Estimated by a model fitted to DFT

We ran estimated r²SCAN+rVV10 on an Im-3m K(111)/P4₂/nmc HfO₂(101) stack (remark: this method failed a lab check: work of separation) and found that its work of separation is 0.78 J/m².

We ran estimated r²SCAN+rVV10 on a P6/mmm YGa₂(0001)/I4₁/a BaWO₄(101) stack (remark: this method failed a lab check: work of separation) and found that its work of separation is 0.98 J/m².

When Pnma Sb2Se3(100) on C2/c ZrMo2O8(001) is calculated with estimated r²SCAN+rVV10, the work of separation is 0.27 J/m².

When a Fm-3m YH₂(110)/Fd-3m ZrMo₂(111) stack is calculated with estimated r²SCAN+rVV10, the work of separation is 2.43 J/m².